Estimates, from a fitted model

Columns: ML-estimated Debye temperature [K]; ML-estimated bulk modulus [GPa]
MgMn2F2 [I4/mmm, No. 139]: 465 93
SmLiPd: 193 57
BaAg3Sn: 180 51
CeRuSb: 237 97
ZrPt2N: 265 243
EuRh3 [Pm-3m, No. 221]: 237 152
CeCo2Cu2C [I4/mmm, No. 139]: 325 139
Fe0.9Co0.1As2 [Pnnm, No. 58]: 494 129